# Neural-network predictions for known or invented materials (not simulated directly)

ML-r2SCAN run on Ga6O3N4 (space group P63/m), (11-20) surface finished: surface energy σ = 1.4 J m⁻²
ML-r2SCAN run on trigonal ZnPtWO6 (space group P312, No. 149), (11-22) surface finished: surface energy σ = 1.1 J m⁻²